Learned estimates of DFT results.

ML-r2SCAN meta-GGA predicts that a (1 1 0) slab of GaNi2Ag2SnMo2 [Cmm2] has an adsorption energy of O by r2SCAN of -0.37 eV. ML-RPBE gives a (1 0 0) slab of CeZn4In [F-43m] an adsorption energy of C by RPBE of 2.94 eV. ML-RPBE gives a (10-11) slab of Zr9Ga2C6 [P-3m1] an adsorption energy of H by RPBE of -0.96 eV. an ML model of the study of adsorption in HSE06 (starting from r2SCAN's structures) predicts that a (1 0 0) slab of FeSb2 [P2_1/c] has an adsorption energy of HCOO by HSE06 of -0.91 eV.